Calculated results with some random noise added

monoclinic HfO2, complex of N replacing an O atom and Sn at a Hf site
functional: approximate HSE06
remark: the host may rearrange around N_O–Sn_Hf(+5)
ε(+5/+4) − E_V: 0.11 eV